Compound & Symmetry & Method & DOS(E_F) [per eV per atom] \\
\hline
Ni₁₂NdB₆ & Cmc2₁ & ML-DFT (PBEsol) & 0.49 \\
GaCoB & Pmma & ML-DFT (r2SCAN) & 0.31 \\